Rough figures, taken from calculations and perturbed at random.

[approximate r2SCAN] The E_seg per defect for Cu Σ27(115) GB (form 2) + S_i (site 3) is -0.6 eV.
In the case of Ge migration by the vacancy mechanism in Co (P63/mmc, hcp, on Co's site, paired with a vacancy of Co), the 3D migration barrier from approximate r2SCAN is about 0.94 eV.
[approximate r2SCAN] The 3D migration barrier for N hopping between interstitial positions in SiGe (No. 216, ordered zinc-blende, singly negative) is 1.52 eV.
Note on TiC(100) [Fm3̄m]/Ba₂CaWO₆(110) [I4/m] (remark: this method failed a lab check: a barrier's change between two metals on one substrate): electron injection barrier with approximate r2SCAN+rVV10 with HSE06 band edges is about 1.6 eV.
Note on Zr migration by the interstitial mechanism in Al2O3 (R-3c, corundum, charge +4) (remark: 2 of the search's elastic bands or relaxations gave no result, which could hide a lower path): 3D migration barrier with approximate r2SCAN is 4.1 eV.
